ML-r²SCAN+rVV10 predicts that 1L SnSe₂ in contact with AuAl₂(111) has a unrelaxed work of separation of 2.4 J/m².
ML-r2SCAN meta-GGA predicts that AgGeSnP₃ (Cc, No. 9) has a shear modulus of 36 GPa.